# Properties predicted by machine learning for possibly hypothetical materials (not calculations)

| Formula | Symmetry | System | Functional | Result |
|---|---|---|---|---|
| 3C-SiC(001) covered by WB<sub>2</sub> | - | - | ML-DFT-r2SCAN | specific interface energy γ<sub>i</sub> 2.07 J m-2 |
| Zn<sub>3</sub>CoSr<sub>2</sub> | Pmm2, orthorhombic | zinc vacancy migration, path: the easiest | ML-r2SCAN on a learned potential's paths | migration barrier E<sub>m</sub> 0.71 eV |